ML estimates for real and hypothetical materials (not calculations)

Q: What does ML-r2SCAN+rVV10 give for HgCdTe₂(100) [zincblende (110)] grown on 4H SiC(0001)A (remark: this method failed a lab check)?
A: The work of separation is 1.9 J/m^2.

Task: estimate the ML-r2SCAN+rVV10 result for Cs₂PbCl₆(110) grown on MnIr(110) (remark: this method failed a lab check).
Answer: work of separation 1.7 J/m^2

Task: estimate the ML-r2SCAN+rVV10 result for TiC(100) grown on BaPbO₃(001), coincidence cell 3 (remark: this method failed a lab check).
Answer: work of separation 2.4 J/m^2

Task: estimate the ML-r2SCAN+rVV10 result for P63/mmc Hf(10-11) on I4/m Ga2Te5(100) (remark: this method failed a lab check).
Answer: work of separation 2.5 J/m^2

Q: What does ML-r2SCAN+rVV10 give for I4/mmm SrO2(001) on Fm-3m BaTe(100) (remark: this method failed a lab check)?
A: The work of separation is 0.4 J/m^2.

Q: What does ML-r2SCAN+rVV10 give for Zn₃P₂(001) grown on SrIn₂P₂(0001) (remark: this method failed a lab check)?
A: The work of separation is 1.4 J/m^2.

Task: estimate the ML-r2SCAN+rVV10 result for Ru(0001) grown on NaN₃(011̄2) (remark: this method failed a lab check).
Answer: work of separation 0.7 J/m^2

Task: estimate the ML-r2SCAN+rVV10 result for ZnF₂(100) grown on Bi₂TeO₆(010) (remark: this method failed a lab check).
Answer: work of separation 1.5 J/m^2

Q: What does ML-r2SCAN+rVV10 give for NaTmS₂(0001) grown on BeO(101̄0), coincidence cell 3 (remark: this method failed a lab check)?
A: The work of separation is 0.4 J/m^2.

Task: estimate the ML-r2SCAN+rVV10 result for TiN(100) grown on CaPtF₆(011̄2) (remark: this method failed a lab check).
Answer: work of separation 2.4 J/m^2

Q: What does ML-r2SCAN+rVV10 give for HgCdO₂(100) grown on ScAl₃N₄(010) [wurtzite (11-20)] (remark: this method failed a lab check)?
A: The work of separation is 1.5 J/m^2.

Task: estimate the ML-r2SCAN+rVV10 result for I4/mcm Cr5B3(112) on Pm-3m BaSnO3(110), fit 3 (remark: this method failed a lab check).
Answer: work of separation 3.1 J/m^2

Q: What does ML-r2SCAN+rVV10 give for K₂PtS₂(011) grown on CdTe(110) (remark: this method failed a lab check)?
A: The work of separation is 0.3 J/m^2.

Q: What does ML-r2SCAN+rVV10 give for LiTl(100) grown on Ca₄As₂O(101) (remark: this method failed a lab check)?
A: The work of separation is 1.1 J/m^2.

Task: estimate the ML-r2SCAN+rVV10 result for Al(110) grown on SrY₂O₄(100) (remark: this method failed a lab check).
Answer: work of separation 1.1 J/m^2

Task: estimate the ML-r2SCAN+rVV10 result for Rh(111) grown on Te(101̄0) (remark: this method failed a lab check).
Answer: work of separation 2.5 J/m^2